S dissolved in Cu at 400 K was studied in ML-r2SCAN meta-GGA, where its grain boundary segregation free energy equals -1.04 eV.
Within ML-r2SCAN meta-GGA, the largely disordered AgW–a-HfO2 interface, interfacial oxygen 7 nm⁻² (remark: a learned potential made the glass) is found to have a rigid work of separation of 2.56 J/m2.
Hf4CdZn (Cmmm) was studied in ML-r2SCAN meta-GGA, where its formation energy from the elements equals -0.11 eV per atom.
Ca5Si2As6 (#55) was studied in ML-r2SCAN+rVV10, quasi-harmonic to first order, where its average linear CTE at 300 K (r2SCAN) equals 13.9 ppm/K.